None of the values below was calculated or measured; each is a machine-learned estimate of what the named method would yield. Some random noise has been added.

Going by ML-predicted HSE06, the binding energy (cost of moving the two defects far apart, all species neutral) for a complex of the O vacancy and one Hf atom in an interstitial position at nearest-neighbour separation in β-Ga2O3 should be 0.6 eV.
Here the neutral-pair binding energy (positive when the pair is more stable than its separate neutral parts) for interstitial Ag and Cl at a site normally held by O on neighbouring sites in bixbyite Sc2O3 is given by ML-predicted HSE06 as -0.3 eV.
According to ML-predicted HSE06, the complex binding energy (sum of the two neutral formation energies minus that of the neutral pair) for rutile TiO2 with Ni at an interstitial site sitting right next to the Na interstitial equals 0.75 eV.
As for a pair of adjacent defects in fluorite CeO2 comprising interstitial Cu and interstitial Ta, the complex binding energy (sum of the two neutral formation energies minus that of the neutral pair) with ML-predicted HSE06 comes out at 0.19 eV.
According to ML-predicted HSE06, the pair binding strength (energy by which the neutral pair lies below its separate neutral constituents) for a single Mo interstitial with an extra Cr atom between lattice sites as its nearest neighbour in Si2N2O (Cmc21) equals 3.64 eV.
Within the ML-predicted HSE06 approximation, the neutral-state binding energy for a single Pt interstitial immediately neighbouring the In-on-Sn substitution in litharge-type SnO takes the value 0.6 eV.
With exchange and correlation described by ML-predicted HSE06, the pairing energy (isolated neutral defects minus neutral pair, positive if bound) for the 1NN complex of Au at a site normally held by Al with an interstitial Co atom in Al2O3 (R-3c) is about 6.0 eV.
Note on W at a site normally held by Si directly beside a single H atom replacing C in SiC (P63mc) (remark: all defects neutral): defect-pair binding energy with ML-predicted HSE06 is 1.80 eV.
Modelling cubic BN containing the Fe_i defect and the Ba-on-B substitution as nearest neighbours with ML-predicted HSE06, one finds that the pair binding energy (neutral charge states, negative if unbound) is 4.06 eV.
Within the ML-predicted HSE06 approximation, the pair binding energy for Ru at a site normally held by Hf immediately neighbouring the Te_O substitutional defect in HfSiO4 (I41/amd) (remark: all defects neutral) takes the value about 3.4 eV.
Using ML-predicted HSE06, we find that the binding energy (drop in energy from two distant neutral defects to one neutral pair) for the first-neighbour pair formed by substitutional As and a single H atom replacing C in C (Fd-3m) is 7.84 eV.
Here the pair binding energy (neutral charge states, negative if unbound) for Na occupying one Si site adjacent to Cd occupying one Si site in SiO2 is given by ML-predicted HSE06 as 4.5 eV.
System: Cl on the O sublattice as a nearest neighbour of Ga substituting for Sc in Sc2O3 (Ia-3); functional: ML-predicted HSE06; pair stabilization energy (energy saved by combining two neutral defects into a neutral complex): about 1.3 eV.
In the ML-predicted HSE06 description of the B_i defect next to one Ca atom in place of a host Zn atom in crystalline InGaZnO4, with Ga and Zn ordered in rows, the pair stabilization energy (energy saved by combining two neutral defects into a neutral complex) is 0.7 eV.
Density functional theory with ML-predicted HSE06 puts the neutral binding energy (referenced to the two isolated neutral defects, positive if pairing is favoured) for Ag at a site normally held by Al immediately neighbouring an empty O lattice site in α-Al2O3 at 7.0 eV.
